These calculated values have been blurred a little, so none is exact

We ran approximate HSE06 on a C_O substitution paired with a H atom at an interstitial site in o-HfO2 (Pca21) (remark: the host may rearrange around C_O–H_i(+7); C_O–H_i(+7) may not be converged; the host may rearrange around C_O(+6); C_O(+6) may not be converged) and found that its binding energy (attraction positive) for C_O(+6) + H_i(+1) → C_O–H_i(+7) is -1.3 eV. We ran approximate HSE06 on Ge at a Zr site next to Nb at a Zr site in monoclinic ZrO2 and found that its transition level below conduction band (+2/+1) is 4.9 eV.